# Machine-learning estimates for possibly hypothetical materials

Calculations on Hf$_{10}$AlZnCo$_{12}$ (space group P2/m) with ML-r²SCAN yield a product of resistivity and electron mean free path along the least favourable axis of 35.3 ×10⁻¹⁶ Ω m².